Y₄In₂O in #139, neutral In vacancy (VIn), In-rich / ML-r²SCAN+rVV10 / E_form 2.94 eV
LuVSe₂ in #123, neutral Se vacancy (Vac_Se), Se-rich / ML-r2SCAN meta-GGA / E_form 4.15 eV
HgIn₄P₄Se in #160, neutral Se vacancy (VSe), Se-rich / ML-r²SCAN+rVV10 / E_form 1.65 eV
FeCo₂ in #123, neutral Co vacancy (VCo), Co-rich / ML-r2SCAN meta-GGA / E_form 1.93 eV
Hf₂TlAgH₂ in #1, neutral Hf vacancy (VHf), Hf-rich / ML-r2SCAN meta-GGA / E_form 2.03 eV
LaIrSb₂ in #129, neutral Sb vacancy (VSb), Sb-rich / ML-r²SCAN+rVV10 / E_form 1.34 eV
Th3C2N4 in Immm, neutral N vacancy, N-rich / ML-r2SCAN meta-GGA / E_form 2.68 eV
AgAlTeS in #24, neutral Te vacancy (VTe), Te-rich / ML-r²SCAN+rVV10 / E_form 2.41 eV
Ba2HfO4 in C2/m, neutral O vacancy, O-rich / ML-r2SCAN meta-GGA / E_form 6.52 eV
LaPd₃S₄ in #223, neutral S vacancy (VS), S-rich / ML-r2SCAN meta-GGA / E_form 2.62 eV
La₂MgTeO₆ in #14, neutral O vacancy (VO), O-rich / ML-r2SCAN meta-GGA / E_form 4.01 eV
ZnPoMo₆Se₃S₈ in #148, neutral S vacancy (VS), S-rich / ML-r2SCAN meta-GGA / E_form 3.16 eV
Zn2SiAg4GeS8 in Immm, neutral S vacancy, S-rich / ML-r2SCAN meta-GGA / E_form 1.50 eV
Sc₄Hf₅Ge₈Se₂₄ in #8, neutral Se vacancy (VSe), Se-rich / ML-r2SCAN meta-GGA / E_form 2.66 eV
WRu7 in P-6m2, neutral Ru vacancy, Ru-rich / ML-r2SCAN meta-GGA / E_form 2.94 eV
CaFePuO₆ in #14, neutral Ca vacancy (VCa), Ca-rich / ML-r2SCAN meta-GGA / E_form 9.90 eV